{"formula": "C3H7CoNO7", "sg": "P212121", "xc": "ML-HSE06, on the structure from r2SCAN+U", "electronic contribution to the dielectric constant": 2.45}
{"formula": "Rb2ZnGeO4", "sg": "Pca21", "xc": "ML-r2SCAN meta-GGA", "r2SCAN electronic dielectric constant": 2.93}
{"formula": "Ag2Se2O7", "sg": "C2/m", "xc": "ML-HSE06 hybrid DFT", "electronic contribution to the dielectric constant": 3.36}
{"formula": "MoO(GeO4)", "sg": "P4/n", "xc": "ML-r2SCAN+U+rVV10 and HSE06", "electronic contribution to the dielectric constant": 4.07}
{"formula": "InTaF6", "sg": "P2/c", "xc": "ML-HSE06 hybrid DFT", "electronic contribution to the dielectric constant": 2.59}
{"formula": "TlAlSe2", "sg": "I4/mcm", "xc": "ML-r2SCAN and r2SCAN+rVV10", "electronic contribution to the dielectric constant": 7.69}
{"formula": "Sm2HgO4", "sg": "C2/c", "xc": "ML-r2SCAN meta-GGA", "electronic contribution to the dielectric constant": 4.59}
{"formula": "Ni17O24", "sg": "P2/m", "xc": "ML-r2SCAN+U and HSE06", "electronic contribution to the dielectric constant": 6.47}
{"formula": "Rb2PtH6", "sg": "Amm2", "xc": "ML-r2SCAN meta-GGA", "electronic contribution to the dielectric constant": 2.76}
{"formula": "Ba2Mn2F11", "sg": "Pnma", "xc": "ML-HSE06 hybrid DFT", "electronic contribution to the dielectric constant": 2.53}
{"formula": "NaBa2Br5", "sg": "I4/mcm", "xc": "ML-r2SCAN and r2SCAN+rVV10", "electronic contribution to the dielectric constant": 3.31}
{"formula": "Ag2GaBS4", "sg": "P4mm", "xc": "ML-HSE06 hybrid DFT", "electronic contribution to the dielectric constant": 5.95}